Neural-network predictions for real and hypothetical materials (not simulated directly).

compound; symmetry; functional; result
Hf3Th9Mg5Ni3; C2; ML-r2SCAN+rVV10; plasma frequency 2.00 eV
Pd5CoTe; R-3m; ML-r2SCAN; plasma energy in r2SCAN 3.33 eV